Estimates, from a fitted model

# ML-estimated bulk modulus [gigapascals]; ML-estimated Debye temperature Θ_D [K]
MnMg: 58 360
AlCaO3 (Pm-3m, no. 221): 180 760
RhMn3O: 130 380
SnS1.98Se0.02: 30 230
La2Te2O7: 69 300
GaO: 100 370
Ga4P0.76S0.04: 62 290
CrEuS4: 52 280
Cs3Sb0.94N0.06: 12 100
ZnMn3H6S10 (R-3, no. 148): 37 300
ScPO3 (C2): 79 450
Na0.8K0.2N3: 21 330
BrCl3: 7.0 140
TmBr3: 17 140
Al2.31Ca0.69Pt4: 170 280
HgSe0.43S0.57: 56 150
Fe1.77Mg0.23SiO4: 150 540
Ta5As3: 190 300
RbCrO2 (R-3m): 130 470
Ni2PrSi2N (I4/mmm, no. 139): 150 420
Cs3LaNi3F12: 44 290
Sn2InMnLi: 50 230
Y3In5Si2W3O25: 160 400
HfK4GeO6: 56 330